A fitted model's guesses for materials that may not exist (not simulated directly).

* ScAl2N3 (space group P6_3/mmc, no. 194): ML-r²SCAN valence-band hole effective mass 0.82 m₀
* NdMoO4Cl (space group Pbam, no. 55): ML-r²SCAN valence-band hole effective mass 1.71 m₀
* HNbO2F2 (space group P2_1/m, no. 11): ML-r²SCAN valence-band hole effective mass 4.1 m₀
* AlSnAsO4 (space group P2_1/m, no. 11): ML-r2SCAN+rVV10 valence-band hole effective mass 1.20 m₀
* NiRhIO6 (space group P-31c): ML-r²SCAN valence-band hole effective mass 5.1 m₀
* Na6GeI8 (space group Fm-3m, no. 225): ML-r2SCAN+rVV10 valence-band hole effective mass 1.97 m₀
* LaMgAsO (space group P4/nmm, no. 129): ML-r²SCAN valence-band hole effective mass 0.63 m₀
* Ba3SrY8Cu4O20 (space group Pm, no. 6): ML-r²SCAN valence-band hole effective mass 6.5 m₀
* Sr4Al2Si2Br2O7F6 (space group C2/m, no. 12): ML-r²SCAN valence-band hole effective mass 3.11 m₀
* CuC2S2O6F6 (space group P-1, no. 2): ML-r2SCAN+rVV10 valence-band hole effective mass 10.9 m₀
* Sr2HgS2Br2 (space group C2/m, no. 12): ML-r2SCAN+rVV10 valence-band hole effective mass 2.12 m₀
* AlF2(BF4) (space group C2/c, no. 15): ML-r2SCAN+rVV10 valence-band hole effective mass 10.6 m₀
* Sr2Be2SbPH2 (space group P3m1, no. 156): ML-HSE06 with spin-orbit coupling where it matters, averaged at 300 K, over all directions direction-averaged hole mass from HSE06 0.39 m₀
* MnInBr2Cl (space group Immm, no. 71): ML-r2SCAN+U valence-band hole effective mass 1.29 m₀
* Ag2AlBO4 (space group Cc, no. 9): ML-r²SCAN valence-band hole effective mass 3.9 m₀
* Ga3BSb2As2 (space group P-4m2, no. 115), carriers: holes: ML-HSE06 with spin-orbit coupling where it matters, averaged at 300 K, over all directions direction-averaged hole mass from HSE06 0.222 m₀
* AgGaSeS (space group Pmm2, no. 25): ML-r2SCAN+rVV10 valence-band hole effective mass 0.54 m₀
* Ba3Pt2ZrO9 (space group P6_3/mmc, no. 194): ML-r²SCAN valence-band hole effective mass 2.89 m₀
* Ta6Nb3S21I2F (space group P-3, no. 147): ML-r²SCAN valence-band hole effective mass 2.05 m₀
* RbNaOsO4 (space group I-4, no. 82): ML-r²SCAN valence-band hole effective mass 24.3 m₀
* Lu2WO6 (space group P2/c, no. 13): ML-r²SCAN valence-band hole effective mass 5.8 m₀
* Ba5P2OSe (space group Cmc21): ML-r²SCAN valence-band hole effective mass 0.73 m₀
* Li5Re2Ag3O11 (space group Pmmm, no. 47): ML-r²SCAN valence-band hole effective mass 2.05 m₀
* RbLiZrSeS2 (space group P2_1/m, no. 11): ML-r2SCAN+rVV10 valence-band hole effective mass 0.79 m₀